Formula, Space group, Theory, max. thickness-mode k² [%]
Mo₃Ni₂O₈, P6₃mc, ML-r2SCAN+U and HSE06, 1.2
MgY2SrO6, R3, ML-r2SCAN+U and HSE06, 3.8
O₄PbSc₂, Ama2, ML-DFT (r2SCAN), 5.4
In₄O₁₂Pb₃, P1, ML-DFT (r2SCAN), 1.5
Ag₃AuS₂, R32, ML-DFT (r2SCAN), 0.2
Ag₂CaGeS₄, I222, ML-DFT (r2SCAN), 4.4
GaO₇PZn₃, Cm, ML-DFT (r2SCAN), 8.8
In₇Te₁₀, R32, ML-r2SCAN+rVV10 and r2SCAN, 0.2
S₅Ta₂, R32, ML-r2SCAN+rVV10 and r2SCAN, 0.2
Co₃Li₄Ni₅O₁₆, Cm, ML-r2SCAN+U and HSE06, 0.2
Ge₂Se₁₄Y₆Zn, P3, ML-DFT (r2SCAN), 22.0
CaHMnO₅Ti, Cm, ML-r2SCAN+U and HSE06, 5.4